Ca2Pt3S8 (R-3m), S vacancy by ML-DD-RSH-CAM (remark: further charges may be stable) => (0/-1) defect level above the top of the valence band 1.6 eV
Cmcm HfGe2 (010)/P-3m1 CaCd2Sb2 (10-11) Schottky contact by ML-r²SCAN+rVV10 with HSE06 band edges (remark: this method failed a lab check) => ΦBn 0.4 eV
Au1 Li3 S2 (Ibam), at T = 300 K by ML-r²SCAN => lattice thermal conductivity κ_pure of isotopically pure material 3.1 W/(m·K)
Pm-3m KMgF3 (100)/P42/mnm MgF2 (100) by ML-r²SCAN+rVV10 with HSE06 band edges => VBO (KMgF3 relative to MgF2) 0.8 eV
non-crystalline SiO2–HfO2 (53 mol% SiO2, 47 mol% HfO2) by ML-r²SCAN (remark: a learned potential made the glass) => static k value 9
interface between Ti3SiC2 and O-terminated diamond (110) by ML-r²SCAN with HSE06 band edges (remark: this method failed a lab check) => ΦBn 3.8 eV
CoGe6H9C6O4(201) surface (Cm) by ML-r²SCAN+U => ionisation energy 5.1 eV
Ca4Y3Al5TeO18 (P1) by ML-r²SCAN and HSE06 => low-frequency dielectric constant 19
Ce2 O8 Ta1 Y1 (P2/c) by ML-r²SCAN => estimated bandgap energy 2.2 eV
Ag1 Mg2 Sc6 Zn3(201) surface (P2/c) by ML-r²SCAN => WF 3.5 eV
Ca1 O3 Ti1(001) surface (P-1), from the bulk band edges by ML-r²SCAN+U => ionisation energy 6.4 eV
interface between TaMoN and AlN (000-1) by ML-r²SCAN with HSE06 band edges (remark: this method failed a lab check) => ΦBn 2.3 eV
Ni1 Pr3 Sn4 Y9 Zn6 (R-3m) by ML-r²SCAN (remark: 4f levels left out) => estimated bandgap energy 0.0 eV
Ti7 W8(100) surface (P42/mnm) by ML-r²SCAN+rVV10 => WF 3.9 eV
C6H14N2O2Ga (P-1) by ML-HSE => estimated bandgap energy 6.0 eV
a-ZrO2/Mo3Pt interface, with 7 O/nm² at the interface by ML-r²SCAN (remark: a learned potential made the glass) => unrelaxed work of adhesion 2.8 J m-2
Ni(111) on LaScO3(001) (orthorhombic perovskite structure) by ML-r²SCAN+rVV10 with HSE06 band edges => ΦBn 2.5 eV
Cu2CdGeTe2Se2 (Fmm2), at 300 K by ML-r²SCAN+rVV10 => lattice thermal conductivity κ_pure of isotopically pure material 4 W/(m·K)
F13 Na3 Np1 Os1 (P2/m) by ML-r²SCAN (remark: without LO-TO splitting) => highest Γ-point phonon frequency 674 1/cm
non-crystalline Ge30As19Te51 (at.%) by ML-r²SCAN (remark: a learned potential made the glass) => static k value 23
Fm-3m K2PdCl6(111) on Pnma Ca2SiO4(100) by ML-r²SCAN+rVV10 with HSE06 band edges => VBO (K2PdCl6 relative to Ca2SiO4) -1.0 eV
P63/mmc LiNbO2 (0001)/P-3m1 CaMg2N2 (10-11), lattice match 3 by ML-r²SCAN+rVV10 with HSE06 band edges => VBO (LiNbO2 relative to CaMg2N2) 0.5 eV
Ge1 Ru1 (P213), Al_Ge by ML-HSE (remark: further charges may be stable) => (0/-1) defect level above the top of the valence band 0.0 eV
1L ZrNCl on a VN (100) electrode by ML-r²SCAN+rVV10 => rigid work of separation 0.5 J m-2
C (P63/mmc), Mn as a dilute alloying solute by ML-r²SCAN+rVV10 => solution energy relative to the elemental solute 5.0 eV
P-1 Fe3Al2Si3 (001)/P42/mnm MgF2 (100) by ML-r²SCAN+rVV10 with HSE06 band edges => VBO (Fe3Al2Si3 relative to MgF2) 6.8 eV
NaMoIr3O9 (R3c) by ML-r²SCAN => bulk modulus B 212 GPa
Ge2 Na1 Pd2(001) surface (P4/nmm) by ML-RPBE => DFT (RPBE) adsorption energy for H* 0.2 eV
Ga1 In1 O3 (R-3), Si_Ga by ML-HSE (remark: further charges may be stable) => (+1/0) defect level above the top of the valence band 3.4 eV
GaAsSb (Sb fraction 0.4375)/In0.6875Al0.3125As0.375P0.625 heterostructure on a (001) In0.75Al0.25P substrate by ML-HSE06 with spin–orbit coupling (remark: this method failed a lab check) => CBO (In0.6875Al0.3125As0.375P0.625 relative to GaAs0.5625Sb0.4375) 0.0 eV
Ta (Im-3m), dilute F solute by ML-r²SCAN => solution energy relative to the elemental solute -1.3 eV
Ga12 O17 (P-1) by ML-r²SCAN => hole effective mass mh* 4 mₑ